Within ML-HSE06, cubic CoSnLi in F-43m is found to have an estimated band gap including spin-orbit coupling of 0.2 eV. hexagonal CoNiZr in P-62m was studied in ML-r²SCAN, where its imaginary part of the dielectric constant due to interband transitions at 1.25 eV equals 37.